# Machine-learning estimates for possibly hypothetical materials (not calculations)

When an aluminum dopant on a zinc site (Al_Zn) in Mg1 Se2 Zn1 in Pmn21 is calculated with ML-HSE06 (remark: further charges may be stable), the transition level above valence band (+1/0) is 3.0 eV.
When MgS0.625Se0.375/MgS0.8125Se0.1875 on GaAs(001) is calculated with ML-HSE06 with spin–orbit coupling (remark: this method failed a lab check), the electron barrier from the first layer into the second is 0.0 eV.